These calculated values have been blurred a little, so none is exact

Crystal & System & Method & Remark & Result \\
\hline
β-Ga2O3 & interstitial H paired with a vacancy left by a missing O atom at nearest-neighbour distance & approximate HSE06 & the atom fills the vacancy; at or just beyond a band edge in HSE06 & +1/-1 charge-state transition energy above the VBM 3.64 eV \\
4H-SiC & substitutional N on the C site directly beside one Al atom in place of a host Si atom & approximate HSE06 & - & neutral-state association energy 3.98 eV \\
wurtzite AlN & nearest-neighbour pair of the V_N defect and Sc substituting for Al & approximate HSE06 & - & (0/-1) level measured from the valence band maximum 4.38 eV \\
TiO2 & Br(i), q = +1, rutile & approximate HSE06 & - & diffusion barrier (in all three dimensions) 0.84 eV \\
wurtzite ZnO & indium replacing a zinc atom next to tin on the zinc site & approximate HSE06 & - & pair binding energy for a Fermi level at mid-gap -0.69 eV \\
cubic BN & Cl in interstitial configuration, q = +1 & approximate HSE06 & - & rate-limiting migration barrier (in all three dimensions) 2.74 eV \\
CuAu-type InGaAs2 & Sn on the In sublattice in the first coordination shell of a vacant Ga site, an ordered alloy & approximate HSE06 & Sn_In–v_Ga can rearrange into a lower defect; v_Ga can rearrange into a lower defect & binding energy (attraction positive) for Sn_In(+1) + v_Ga(-3) → Sn_In–v_Ga(-2) 0.88 eV \\
Ge-I & nearest-neighbor pair of a Ge vacancy and Sb on the Ge site & approximate HSE06 & - & transition level above valence band (-1/-2) 0.32 eV \\